ML-r2SCAN + spin-orbit coupling gives monoclinic Ti₆O₁₁(OH)₂ in C2/m, monoclinic a r2SCAN+SOC band gap of 3.34 eV. ML-r2SCAN + spin-orbit coupling gives SrScAlO4 in Cmcm a r2SCAN+SOC band gap of 3.82 eV.